{"compound": "SnIrAsO6", "space_group": "P-31c", "method": "ML-DFT (r2SCAN)", "crystallographic density Dx [g/cc]": 8.1}
{"compound": "K3Ba2B6O12F", "space_group": "P63/m, hexagonal", "method": "ML-DFT (r2SCAN)", "longitudinal sound velocity [km s⁻¹]": 4.7}
{"compound": "FeNiRh2", "space_group": "P4/mmm, tetragonal", "method": "ML-DFT (r2SCAN)", "largest gap in the phonon spectrum [1/cm]": 0}
{"compound": "rhombohedral RbLuSe2(0001)/cubic Ar(110)", "method": "ML-r2SCAN+rVV10 with HSE06 band edges", "conduction-band edge of the film above that of the substrate [eV]": 1.1}
{"compound": "Zr3Ti9Co2TcRh", "space_group": "Cm, monoclinic", "method": "ML-DFT (PBEsol)", "net spin moment [μ_B/atom]": 0.00}
{"compound": "Nb4ZnNiO12", "space_group": "C2/m", "method": "ML-DFT (r2SCAN)", "maximum atomic magnetic moment μ_max [μB]": 1.6}
{"compound": "ZnHg2Se3", "space_group": "Cc, monoclinic", "system": "T = 300 K", "method": "ML-DFT (r2SCAN)", "percentage share of four-phonon interactions in the scattering of heat-conducting phonons": 37}
{"compound": "Y10RuAl3", "space_group": "P63/mmc", "method": "ML-DFT (r2SCAN)", "volume-normalized absorption cross section of a small nanosphere in water (700–1350 nm) [μm²/μm³]": 5.4}
{"compound": "Ni3Ru2Pd4", "space_group": "C2/m, monoclinic", "method": "ML-DFT (r2SCAN)", "figure of merit ρλ along the optimal transport axis [×10⁻¹⁶ Ω m²]": 10}
{"compound": "HfNb6Al2O15", "space_group": "Cmcm, orthorhombic", "method": "ML-r2SCAN+U", "effective mass of holes in the c direction [m_0]": 5}
{"compound": "Sc8Ti16Sb7P", "space_group": "Cmcm", "method": "ML-DFT (r2SCAN)", "ρλ [×10⁻¹⁶ Ω m²]": 31}
{"compound": "SrLiSH", "space_group": "R-3m, rhombohedral", "method": "ML-r2SCAN+rVV10", "energy of the next conduction band above the lowest one [eV]": 1.2}
{"compound": "Cr3Cu3Si2GeSe9", "space_group": "Cmcm, orthorhombic", "method": "ML-DFT (r2SCAN)", "elastic constant C33 [GPa]": 111}
{"compound": "Ni6Au3Ga2", "space_group": "P-1, triclinic", "method": "ML-DFT (r2SCAN)", "width of the hyperbolic region [eV]": 0.00}
{"compound": "Er8Ge3AsTe4", "space_group": "R-3m, rhombohedral", "method": "ML-r2SCAN+rVV10", "interband contribution to ε2 at 1 eV": 2.5}
{"compound": "SrCl6F2", "space_group": "P-3m1, trigonal", "method": "ML-r2SCAN+rVV10", "atomic volume [Å³/atom]": 24}
{"compound": "Ac2Ge2O7", "space_group": "P-1, triclinic", "method": "ML-GW (G0W0 from r2SCAN)", "predicted minimum direct band gap [eV]": 6.4}
{"compound": "Sc3NiGa3Sn2", "space_group": "P-62m, hexagonal", "method": "ML-DFT (r2SCAN)", "visible transmittance T_vis at a film thickness of 10 nm [%]": 21}
{"compound": "Sc4AgTe3", "space_group": "Cmmm", "method": "ML-r2SCAN+rVV10", "fraction of incident sunlight absorbed by an opaque specimen [%]": 56}
{"compound": "POF", "space_group": "Pna21, orthorhombic", "method": "ML-r2SCAN+rVV10", "energy separation between the two highest valence bands [eV]": 0.33}
{"compound": "Ca3Mg8Cr", "space_group": "R3m, rhombohedral", "method": "ML-DFT (r2SCAN)", "average interband ε₂ between 800 and 2500 nm": 50}
{"compound": "Sc3Pd2Cu", "space_group": "P-3m1, trigonal", "method": "ML-DFT (r2SCAN)", "Young's modulus [GPa]": 104}
{"compound": "CuMg2CsS4", "space_group": "I-4, tetragonal", "system": "antisite copper on the magnesium sublattice (Cu_{Mg})", "method": "ML-DD-RSH-CAM", "remark": "further charges may be stable", "(−/0) CTL below the CBM [eV]": 1.0}
{"compound": "Ti2V3Ru", "space_group": "R-3m, rhombohedral", "method": "ML-DFT (r2SCAN)", "localized surface plasmon resonance quality factor −ε1/ε2 at 633 nm": 0.2}